Compound	Space group	Functional	Piezoelectric coefficient d33 maximized over crystal orientation [pC/N]
strontium selenide	P6_3mc, #186	ML-r2SCAN+U and HSE06	25.2
BaSr(CO3)2	P321, #150	ML-r2SCAN meta-GGA	0.6
Hg2TiON2	Cmc2_1, #36	ML-r2SCAN meta-GGA	13.2
Sr8Mg7ZnIn8P16	P2_1, #4	ML-r2SCAN+rVV10 and r2SCAN	4.3
Ba2ScGaS5	Cmc2_1, #36	ML-r2SCAN+rVV10 and r2SCAN	3.5
Rb2CdGeS4	Pmn2_1, #31	ML-r2SCAN meta-GGA	7.5
NiLaFeCrO6	Pc	ML-r2SCAN+U and HSE06	2.9
Ca2CdGeSe4	Pmn2_1, #31	ML-r2SCAN meta-GGA	24.8
Cd4GeTe5	P1, #1	ML-r2SCAN+rVV10 and r2SCAN	7.4
half-Heusler yttrium platinum bismuthide	-	ML-r2SCAN meta-GGA	2.7
BaSrTeS	R3m	ML-r2SCAN+rVV10 and r2SCAN	1.4
YLiSeS	P3m1	ML-r2SCAN meta-GGA	5.3
beryllium selenide	R3m, #160	ML-r2SCAN meta-GGA	2.6
Sr2Ga2O5	Ima2	ML-r2SCAN+U and HSE06	6.3
cadmium pyroniobate	Cmc2_1, #36	ML-r2SCAN meta-GGA	41.7
wurtzite-stannite Li2CdGeS4	-	ML-r2SCAN meta-GGA	6.5
InYN2	Pmc21	ML-r2SCAN meta-GGA	35.4
CaGeO2	Pna2_1, #33	ML-r2SCAN meta-GGA	24.9
Sm3MnSbS7	P6_3, #173	ML-r2SCAN and HSE06	21.6
tantalum oxyphosphate	Pna2_1, #33	ML-r2SCAN meta-GGA	1.3
Gd3NiGaS7	P6_3, #173	ML-r2SCAN and HSE06	12.0
SrMgNiH4	P213	ML-r2SCAN meta-GGA	3.1
BaAu2F8	I422, #97	ML-r2SCAN meta-GGA	0.7
EuSeO4	P1, #1	ML-r2SCAN meta-GGA	8.5